Formula; Symmetry; Method; Surface energy per unit area [J/m2]
Ga2TiNi2(201) slab; P4/mbm; ML-r2SCAN; 1.68
Be2GeSiN4(110) slab; P-4m2; ML-r2SCAN; 2.61